Learned estimates of DFT results for real and hypothetical materials (not calculations).

ML-hybrid DFT (HSE06) predicts that monoclinic FrWP2O7 in #14 has a predicted energy gap of 3.08 eV.

ML-DFT (r2SCAN) predicts that Ag4CdGe2Te7 in Cc has an electronic dielectric permittivity εel (r2SCAN meta-GGA) of 12.6.

ML-DFT (r2SCAN) gives the (331) surface of Sc4Mg3Ag3 in Fm-3m an Ead of O using r²SCAN of -3.70 eV.

ML-r2SCAN+rVV10 gives triclinic C10H20CaN2O8S2 in #2 a predicted energy gap of 4.45 eV.